Surrogate-model predictions

compound; method; remark; work of separation [J m-2]
platinum(001) on a tungsten monoboride (112) substrate; ML-predicted r2SCAN+rVV10; this method has passed no lab check, and failed one on pairs that react; 4.62
P-3m1 Ta2C(0001) on P-31m Ta2N(0001); ML-predicted r2SCAN+rVV10; -; 6.5
β′-TaRu(101)/orthorhombic Ir2Si(100); ML-predicted r2SCAN+rVV10; -; 5.07
hexagonal holmium(0001)/rhombohedral gallium oxide (0001); ML-predicted r2SCAN+rVV10; this method failed a lab check: work of separation; 3.02
Pm-3m ErMg(110) on I4/mcm CuAl2(110); ML-predicted r2SCAN+rVV10; -; 2.49
rock-salt nickel oxide (100)/cubic germanium(100); ML-predicted r2SCAN+rVV10; -; 0.83
Pm-3m PdCu3(110) on P-6m2 ZrTe(10-10); ML-predicted r2SCAN+rVV10; -; 1.67
hexagonal Hf5Si3(10-10)/cubic TiRu(110); ML-predicted r2SCAN+rVV10; -; 4.89
orthorhombic Ir2Si(010)/orthorhombic scandium monogermanide (010); ML-predicted r2SCAN+rVV10; -; 3.2
hexagonal Mo2GaC(0001)/triclinic HZO(001) [baddeleyite (001)]; ML-predicted r2SCAN+rVV10; this method failed a lab check: work of separation; 2.44
hexagonal Sc5Ge3(10-11)/tetragonal barium titanate (210); ML-predicted r2SCAN+rVV10; this method failed a lab check: work of separation; 2.21
bcc tungsten(111)/fcc copper(100); ML-predicted r2SCAN+rVV10; -; 3.83
Pm-3m YbHg(100) on P-6m2 WN(10-10); ML-predicted r2SCAN+rVV10; -; 2.54
platinum(001) on a titanium monoboride (101) substrate; ML-predicted r2SCAN+rVV10; this method has passed no lab check, and failed one on pairs that react; 5.15
cubic iron monosilicide (100)/antiperovskite Na3OCl(100); ML-predicted r2SCAN+rVV10; -; 1.91
Fm-3m Ir(111) on P-3m1 Ta2C(10-10); ML-predicted r2SCAN+rVV10; -; 6.44
P63/mmc Hf(0001) on R-3 Y6WO12(11-20); ML-predicted r2SCAN+rVV10; this method failed a lab check: work of separation; 1.84
trigonal titanium ditelluride (0001)/rhombohedral zinc metagermanate (0001); ML-predicted r2SCAN+rVV10; this method failed a lab check: work of separation; 0.41
P-6m2 GaSe(0001) on P21/m HfS3(001); ML-predicted r2SCAN+rVV10; -; 0.24
rock-salt thorium monoselenide (100)/cubic iron(100); ML-predicted r2SCAN+rVV10; -; 2.71
bcc tantalum(110)/trigonal SrZn2As2(0001); ML-predicted r2SCAN+rVV10; this method failed a lab check: work of separation; 2.4
hexagonal manganese arsenide (10-10)/orthorhombic V2B3(010); ML-predicted r2SCAN+rVV10; -; 2.94
R-3c Ti2O3(0001) on P-3m1 Nd2O3(0001); ML-predicted r2SCAN+rVV10; this method failed a lab check: work of separation; 1.69
tetragonal TiGa3(001)/rhombohedral sodium bifluoride (01-12); ML-predicted r2SCAN+rVV10; this method failed a lab check: work of separation; 0.62
cubic germanium(110)/rhombohedral strontium cyanamide (01-12); ML-predicted r2SCAN+rVV10; -; 0.91
CsCl-type YbIn(111)/cubic lithium telluride (111); ML-predicted r2SCAN+rVV10; this method failed a lab check: work of separation; 0.64
cubic germanium(110)/silica(100) (P41212); ML-predicted r2SCAN+rVV10; -; 1.95
Pm-3m ErMg(110) on Fd-3m Ge(100); ML-predicted r2SCAN+rVV10; this method failed a lab check: work of separation; 2.45
hexagonal hafnium diboride (0001)/hexagonal Nb5N6(0001); ML-predicted r2SCAN+rVV10; -; 3.63
C40 tantalum digermanide (10-10)/tetragonal Ti5Si4(001); ML-predicted r2SCAN+rVV10; -; 3.48
cubic rubidium oxide (100)/hexagonal molybdenum diselenide (0001); ML-predicted r2SCAN+rVV10; -; 0.35
hcp erbium(10-11)/C15 PrMg2(110); ML-predicted r2SCAN+rVV10; -; 2.1